## V₂Hf₂N₃ (I4mm, tetragonal)
ML-r2SCAN results
resistivity at 300 K: 27 μΩ cm

## Ir₂Si/β-Ga₂O₃(2̄01) stack
ML-r2SCAN with HSE06 band edges results
remark: this method failed a lab check
electron barrier: 0.1 eV